1. Tl$_{2}$PdO$_{3}$ (No. 71): ML-G0W0 with spin-orbit coupling estimated band gap E$_{g}$ 0.90 eV
2. K$_{2}$Ba$_{2}$O$_{3}$ (No. 12): ML-HSE06 estimated band gap E$_{g}$ 2.43 eV
3. TiSi$_{9}$P$_{2}$S$_{18}$ (No. 43): ML-HSE06 estimated band gap E$_{g}$ 2.40 eV
4. WCr$_{11}$Si$_{24}$ (No. 22): ML-HSE06 estimated band gap E$_{g}$ 0.87 eV
5. C13H16O2 (P-1): ML-HSE06 estimated band gap E$_{g}$ 4.36 eV
6. C$_{12}$H$_{11}$IN$_{2}$O$_{8}$ (No. 15): ML-HSE06 estimated band gap E$_{g}$ 3.80 eV
7. KMnSb$_{2}$IrO$_{9}$ (No. 12): ML-HSE06 estimated band gap E$_{g}$ 1.37 eV
8. Li$_{7}$NbO$_{6}$ (No. 146): ML-DD-RSH-CAM with spin-orbit coupling estimated band gap E$_{g}$ 7.42 eV